Predictions of a model fitted to DFT for real and hypothetical materials:

an ML model of a learned potential run on amorphous (MgO)₀.₄₅₉(SiO₂)₀.₃₆₅(La₂O₃)₀.₁₇₆ finished: density (d) = 4.17 g/cm^3